Values estimated by a neural network (not simulated directly).

When the (101) surface of YSc4N5 (P4/nmm) is calculated with ML-DFT-r2SCAN, the E_vac − E_VBM is 3.6 eV.